ML estimates for known or invented materials (not calculations):

Q: What does ML-r²SCAN+rVV10 give for a Hf(0001) coating on SiC(10−10) (4H structure) (remark: this method failed a lab check)?
A: The separation work is 4.4 J/m2.

Task: estimate the ML model of a dielectric-dependent hybrid + spin-orbit coupling result for KTa0.5Sb0.5O3/SrZrO3 on a (001) PbTiO3 substrate (remark: this method failed a lab check).
Answer: conduction-band offset (SrZrO3 minus KTa0.5Sb0.5O3) 0.8 eV

Q: What does ML-r²SCAN with HSE06 band edges give for Ti2Pd3/β-Ga2O3(100) (remark: this method failed a lab check)?
A: The electron injection barrier is 0.2 eV.

Q: What does ML-r²SCAN with HSE06 band edges give for a Ti atom occupying an Y lattice site (Ti_Y) in Y2HfO5 (P21/c) (growth conditions giving the lowest defect formation energy) (remark: further charges may be stable)?
A: The energy of defect formation with the Fermi level at the gap centre is 0.4 eV.

Q: What does ML-r²SCAN give for Eu2Au3Sr5 (P21/m)?
A: The B0 is 25 GPa.

Task: estimate the ML-r²SCAN result for the aluminum–titanium anti-site defect pair in Ti2Al (I4/mmm) (charge: 0).
Answer: energy required to interchange two atoms on nearby lattice sites 0.8 eV

Task: estimate the ML-r²SCAN+rVV10 result for germanium monoselenide (P21/m) (absolute temperature 300 K).
Answer: lattice thermal conductivity without isotope scattering 4 W/m·K

Q: What does ML-r²SCAN+rVV10 give for a neutral I vacancy in CaTeBiI (R-3m) (I-rich)?
A: The ΔEf is 3.0 eV.

Task: estimate the ML-r²SCAN result for CaGe3S4 (Pm) (absolute temperature 300 K).
Answer: lattice thermal conductivity without isotope scattering 2.1 W/m·K

Q: What does ML-r²SCAN give for SrMgRhSb2 (I-4m2)?
A: The shear modulus of elasticity is 25 GPa.

Q: What does ML-r²SCAN give for the oxygen–neodymium anti-site defect pair in Nd2O2(O2) (C2/m) (charge: 0)?
A: The energy required to interchange two atoms on nearby lattice sites is 8.0 eV.

Q: What does ML-r²SCAN give for TiCu2Al/GaP(001)?
A: The interface energy per unit area is 0.8 J/m2.

Q: What does ML-r²SCAN with HSE06 band edges give for ErSb/diamond(111) (remark: this method failed a lab check; 4f levels left out)?
A: The electron injection barrier is 4.1 eV.

Task: estimate the ML model of the study of adsorption in HSE06 (starting from r²SCAN+rVV10's structures) result for the (113) CsMg4As2P surface (P4/mmm).
Answer: energy of adsorption of CO from the Heyd–Scuseria–Ernzerhof (HSE06) functional -0.3 eV

Q: What does ML-GGA-PBEsol give for Ba12Mn8N5 (I4/mmm)?
A: The estimated band gap Eg is 0.0 eV.

Q: What does ML-r²SCAN+rVV10 give for TiAl(101) on Ta2O5(111) (B-type pentoxide structure) (remark: this method failed a lab check)?
A: The separation work is 1.8 J/m2.

Q: What does ML-r²SCAN with HSE06 band edges give for Al on Zn's site in K2Zn(H2P2O7)2·2H2O (P-1) (remark: further charges may be stable)?
A: The acceptor ionization energy (−/0) is 6.2 eV.

Task: estimate the ML-r²SCAN+rVV10 result for a P63/mmc Zr(0001)/Pnma Ca2Ge(100) junction (remark: this method failed a lab check).
Answer: ideal work of separation (W_sep) 1.5 J/m2

Q: What does ML-r²SCAN give for Mg3CaO4 (Pmmm) (remark: without LO-TO splitting)?
A: The highest-frequency Γ mode without LO–TO splitting is 600 1/cm.

Q: What does ML-r²SCAN+U give for Ag2MnF6 (P21/c)?
A: The B0 is 31 GPa.

Q: What does ML-r²SCAN give for SrAcZr2Ga3O12 (P-1)?
A: The conduction-band effective mass is 3 m₀.

Q: What does ML-HSE give for Pu2P4H30C15O16 (C2/c)?
A: The optical dielectric constant is 2.7.

Task: estimate the ML-r²SCAN result for La4Ga8PdW3 (R-3m).
Answer: shear modulus of elasticity 50 GPa

Q: What does ML-r²SCAN give for the (100) Na2BeGeSe4 surface (Pc)?
A: The γ_surf is 0.3 J/m2.